Co4Ge3Si (P21/m, #11) | ML-r²SCAN | α_V/3 at 300 K: 10.4 ppm/K
K2BeCl4 (Pna21), (010) surface, from the bulk band edges | ML-r2SCAN+rVV10 | E_vac − E_VBM: 6.99 eV
Re6Eu2S11 (R-3c, #167) | ML-r²SCAN | compression modulus: 63 GPa
Zn2YLiTe4(11-20) slab (P-3m1, #164) | ML-r2SCAN+rVV10 | E_vac − E_VBM: 5.22 eV
TaO1.82N0.45 in contact with SiGe3 | ML-r2SCAN with hybrid band edges (remark: a learned potential made the glass; this method failed a lab check) | conduction band discontinuity ΔE_c (positive if higher in Ta1O1.82N0.45): 0.90 eV
Zn12Ti28Si2C21(001) slab (P-1, #2) | ML-r²SCAN | energy of fluorine adsorption with the regularized-restored SCAN (r²SCAN) functional: -1.46 eV
PtCdPb2O6(201) slab (Cmmm, #65) | ML-RPBE | ΔE_H (RPBE): -1.46 eV
BiAgSr3O6(11-20) slab (R-3c, #167) | ML-r²SCAN | surface energy per unit area: 0.85 J/m²